Estimated by a model fitted to DFT

When vacancy-mediated phosphorus diffusion on the oxygen sublattice in anatase TiO2 (I41/amd) (q=+1) is calculated with estimated hybrid DFT (HSE06), the migration barrier is 2.13 eV. When migration of the tin interstitial in ZnTe (q=-2) is calculated with ML-DFT (r2SCAN), the migration barrier is 0.97 eV. We ran estimated DFT (r2SCAN) on Mn migration by the vacancy mechanism in HfO2 (Pca21) (polar orthorhombic, on Hf's site, paired with a vacancy of Hf, charge -1) and found that its migration barrier is 2.78 eV.